Machine-learning estimates for known or invented materials (not first-principles results)

At the ML-r2SCAN+rVV10 level, Tm4Mn3Ag2S10 (P-1, triclinic) (for T = 300 K) shows an isotopically pure κ_ph of 0.9 W/(m K).
At the ML-hybrid DFT (HSE06) level, amorphous Si0.55Sc0.45Ox (remark: a learned potential made the glass) shows an estimated gap with tail states of 5.6 eV.
At the ML-hybrid DFT (HSE06) level, a (103)-oriented surface of CaZrO3 (I4/mcm, tetragonal) (from the bulk band edges) shows a VBM depth below vacuum of 6.7 eV.
According to ML-DFT (r2SCAN), crystalline AuMo deposited on hafnium oxide, interfacial oxygen 4.5 nm⁻² (remark: a learned potential made the glass; this method failed a lab check) has a Φ_m,eff of 5.0 eV.
At the ML-DFT (r2SCAN) level, CaSc3Al3Ga4Ag (P-6m2, hexagonal) shows an estimated bandgap energy of 0.0 eV.
According to ML-r2SCAN+rVV10 with HSE06 band edges, monolayer SnSe2 on VS2 (remark: this method failed a lab check) has an electron barrier height of 0.5 eV.
According to ML-hybrid DFT (HSE06), Ca2TiO4 (P2221, orthorhombic) has an estimated bandgap energy of 5.0 eV.
At the ML-DFT (r2SCAN) level, BaLaAgO3 (P21/m, monoclinic) (remark: without LO-TO splitting) shows a highest-frequency Γ mode without LO–TO splitting of 558 cm^-1.
At the ML-DFT (r2SCAN) level, SrCrTeO6 (C2/m, monoclinic) shows a bulk elastic modulus of 104 GPa.
At the ML-r2SCAN+rVV10 level, FrCsNaAcPo3 (P2/m, monoclinic) shows a formation energy per atom of -1.3 eV atom⁻¹.
At the ML-DFT (r2SCAN) level, a neutral Y vacancy in Y3ScRh8 (R3m, rhombohedral) (Y-rich growth conditions) shows a formation energy of 3.3 eV.
At the ML-r2SCAN+rVV10 with HSE06 band edges level, R-3m NaHoS2 (0001)/P42/mnm titanium dioxide (110) (remark: 4f levels left out) shows a barrier height for holes going from NaHoS2 to TiO2 of 2.6 eV.
At the ML-r2SCAN on a learned potential's paths level, migration of the In vacancy in In6WO12 (R-3, rhombohedral) (ion charge: 3, path: the easiest) shows a migration energy barrier of 1.9 eV.
According to ML-r2SCAN+rVV10 with HSE06 band edges, monolayer SnSe2 on Co(0001) (remark: this method failed a lab check) has an electron barrier height of 0.1 eV.
According to ML-DFT (r2SCAN), a (10-10)-oriented surface of SmCuPb (P63mc, hexagonal) has an O adsorption energy (r2SCAN) of -2.5 eV.
At the ML-r2SCAN+rVV10 level, single-layer bismuth oxybromide on an iridium oxide (110) electrode shows an unrelaxed work of adhesion of 0.7 J/m².
According to ML-DFT (r2SCAN), Ga2AsSb (001) covered by dimolybdenum boride has an areal energy density of the interface of 1.5 J/m².
At the ML-DFT (r2SCAN) level, a (20-21)-oriented surface of Ta2Ga2C (P63/mmc, hexagonal) shows an O adsorption energy (r2SCAN) of -1.9 eV.
At the ML-r2SCAN+rVV10 level, two-layer WS2 (bulk space group 160) (remark: this method failed a lab check) shows an energy per unit area required to separate the layers of 0.34 J/m².
At the ML-r2SCAN+rVV10 with HSE06 band edges level, a H vacancy in C10H14Cu2I2N4As2 (P21/c, monoclinic) (remark: further charges may be stable) shows a trap level E_t − E_v (0/1−) of 1.8 eV.
At the ML-HSE06 with spin–orbit coupling level, the GaAsP (P fraction 0.375)/magnesium sulfide heterojunction, coherently strained to (110)-oriented GaSb (remark: this method failed a lab check) shows a barrier height for electrons going from GaAs0.625P0.375 to MgS of 1.0 eV.
At the ML-r2SCAN, from the Fermi surface level, Ba2GaCuW (Cmcm) shows an average Drude plasma frequency of 2.5 eV.
At the ML-r2SCAN+rVV10 level, amorphous Ta0.53Ti0.32Bi0.15Ox (remark: a learned potential made the glass) shows a formation energy per atom of -2.9 eV atom⁻¹.
According to ML-DFT (r2SCAN), HfTaN3 (R-3, rhombohedral) has a shear modulus G of 116 GPa.